Estimates from a network trained on simulations for possibly hypothetical materials (not first-principles results).

Formula & Symmetry & Case & Theory & Remark & Result \\
\hline
Sr2Sc2UCl2O13 & P-31m & - & ML-DFT-r2SCAN & without LO-TO splitting & highest zone-center phonon 878 cm-1 \\
fcc Ga & - & dilute Be impurity & ML-DFT-r2SCAN & - & heat of solution from its element 0.5 eV \\
K2MgSi2O6 & Fdd2 & - & ML-DFT-HSE06 & - & estimated band gap 6.2 eV \\
cubic Cu3Ni4Al8 & #221 & neutral Cu vacancy, Cu-rich & ML-DFT-r2SCAN & - & formation energy 0.2 eV \\
tetragonal SrCu4O3 & #141 & at 300 K & ML-DFT-r2SCAN & - & isotopically pure lattice thermal conductivity 2.1 W/(m K) \\
scandium(0001) coating on Ta-terminated tungsten carbide-structured tantalum nitride (10−12) & - & - & ML-r2SCAN+rVV10 & this method failed a lab check & work of separation 3.7 J/m² \\
AlP0.25As0.75/Al0.625In0.375As on a (001) GaAs substrate & - & - & ML-HSE06 + spin-orbit coupling & this method failed a lab check & hole barrier from the first layer into the second -0.5 eV \\
KCr4S8 & R-3m & - & ML-DFT-r2SCAN & - & estimated band gap 0.0 eV \\
orthorhombic NaScO2 & #33 & - & ML-DFT-r2SCAN & - & electron effective mass 0.6 m_e \\
SiO2–Y2O3–La2O3–TiO2 glass (59.7 mol% SiO2, 18.8 mol% Y2O3, 11 mol% La2O3, 10.4 mol% TiO2) & - & - & an ML model of a learned potential & - & density 4.1 g/cm³ \\
SnO2–In2O3–Al2O3 glass (81.7 mol% SnO2, 11.2 mol% In2O3, 7.1 mol% Al2O3) & - & - & ML-DFT-r2SCAN & a learned potential made the glass & static dielectric constant 14 \\
CsCo5S8 & F-43m & - & ML-DFT-r2SCAN & without LO-TO splitting & highest zone-center phonon 406 cm-1 \\